Neural-network predictions for real and hypothetical materials.

[ML-r2SCAN meta-GGA] GaRhScZn (F-43m): reflectance (dip in reflectance) = 38.2 %
[ML-r2SCAN meta-GGA] MgIrPb2 (Immm): reflectance (dip in reflectance) = 48.0 %
[ML-r2SCAN meta-GGA] Ag3Ca2Cu (Cm): Debye temperature = 216 K
[ML-r2SCAN meta-GGA] Zr13Nb3N16 (P-6m2): density = 7.39 g/cm³
[ML-r2SCAN shifted to the HSE06 gap] K4O5V (I4): onset of direct absorption at 10 per μm = 3.25 eV
[ML-r2SCAN+rVV10] Mg5Zr3 (P4/mmm): density = 3.58 g/cm³
[ML-r2SCAN+rVV10] niobium pentafluoride (Pnma): gap slope with pressure = -29 meV/GPa
[ML-r2SCAN+rVV10 shifted to the HSE06 gap] C24H18CuNb8O2 (P-1): predicted onset above band gap = 0.131 eV